P63/mmc GaS(0001) on Pnnm RuAs2(001) by ML-r2SCAN+rVV10 with HSE06 band edges → ΔE_v (GaS relative to RuAs2) -1.23 eV
MgAl8Fe8Sn8Au [P2/m] by ML-DFT-r2SCAN → plasma energy 2.24 eV
N3RbS3 [C2/m] by ML-DFT-HSE06 → predicted E_g 2.76 eV
amorphous Sb70La30 oxide by ML-DFT-r2SCAN (remark: a learned potential made the glass) → energy of formation per atom -2.28 eV atom⁻¹